Within ML-r2SCAN meta-GGA, SmNi4Si (Cmmm) is found to have an intraband plasma frequency of 4.3 eV.

Ca4In3Ge (P4/mmm) was studied in ML-r2SCAN meta-GGA, where its intraband plasma frequency equals 5.7 eV.

SrSm2Nb7FeS7 (Pm) was studied in ML-r2SCAN meta-GGA, where its intraband plasma frequency equals 1.9 eV.

Sr2Au3Cd5 (Ibam) was studied in ML-r2SCAN meta-GGA, where its intraband plasma frequency equals 4.2 eV.

MgPd5Sb (P4/mmm) was studied in ML-r2SCAN meta-GGA, where its intraband plasma frequency equals 4.8 eV.

Ca2Pt6ZnB (R-3m) was studied in ML-r2SCAN meta-GGA, where its intraband plasma frequency equals 3.6 eV.

Within ML-r²SCAN, from the Fermi surface, Ti5Bi2 (C2/m) is found to have an average unscreened plasma frequency of 1.5 eV.

Within ML-r2SCAN meta-GGA, Ru3Pd8 (C2/m) is found to have an intraband plasma frequency of 3.7 eV.

Within ML-r2SCAN meta-GGA, Co2Te3Ir3 (Pmmm) is found to have an intraband plasma frequency of 2.8 eV.

Within ML-r2SCAN meta-GGA, Au4PdGa (I422) is found to have an intraband plasma frequency of 6.5 eV.

Li12Sn2GeSb21 (P4mm) was studied in ML-r2SCAN meta-GGA, where its intraband plasma frequency equals 4.3 eV.

Within ML-r2SCAN meta-GGA, Mg7Sc3ZnAu (Imm2) is found to have an intraband plasma frequency of 3.4 eV.

Within ML-r²SCAN+U, Rb4Hg3F12 (R-3m) is found to have an intraband plasma frequency of 1.5 eV.

Within ML-r2SCAN meta-GGA, ZrSe4Co (C2/m) is found to have an intraband plasma frequency of 2.5 eV.

Within ML-r2SCAN meta-GGA, Ni5AgGa4 (P4/mmm) is found to have an intraband plasma frequency of 6.0 eV.

Within ML-r²SCAN+rVV10, Ba2MnSbS5 (Cmc21) is found to have an intraband plasma frequency of 1.1 eV.